Values estimated by a neural network for possibly hypothetical materials

We ran ML-r2SCAN with HSE06 band edges on a Zr<sub>2</sub>Rh/6H-SiC(0001) stack (remark: this method failed a lab check) and found that its φ<sub>Bn</sub> is 0.88 eV. We ran ML-r2SCAN+rVV10 on a-Hf<sub>24.9</sub>Y<sub>6.3</sub>La<sub>3.9</sub>O<sub>65</sub> (remark: a learned potential made the glass) and found that its Young's modulus of elasticity is 132 GPa. We ran ML-DFT-HSE06 on orthorhombic BaF<sub>6</sub>Mn (Ibam, orthorhombic) and found that its electronic dielectric constant is 2.51. When a lanthanum dopant on a barium site in orthorhombic BaN<sub>2</sub>Si (Cmce, orthorhombic) is calculated with ML-r2SCAN with HSE06 band edges (remark: further charges may be stable), the trap level E<sub>t</sub> − E<sub>v</sub> (0/1+) is 3.41 eV.